Compound  Symmetry  Theory  Result
AcNi2GeSbCSe5  C2/m  ML-HSE06+D3  estimated energy band gap 1.2 eV
NiTi2Ge  P4/mmm  ML-r²SCAN  unscreened plasma frequency 3.9 eV